Estimates for ideal, clean interfaces

estimated r2SCAN+rVV10 predicts that TiRe(100)/SrO(100) (remark: this method failed a lab check: work of separation) has a work of separation per unit area of 1.3 J m⁻².